CaMo2O4 (calcium molybdenum oxide) (Pbcm, no. 57)
functional: ML-r2SCAN+U shifted to the HSE06 gap
onset of direct absorption at 1 per μm: 2.89 eV